Neural-network predictions for known or invented materials (not first-principles results).

1. tetragonal YRhGaSb3(111) surface (I4/mmm): ML-r²SCAN+rVV10 specific surface energy 0.80 J m⁻²
2. fcc nickel, dilute Cr dopant: ML-DFT (r2SCAN) solution energy relative to the elemental solute 0.06 eV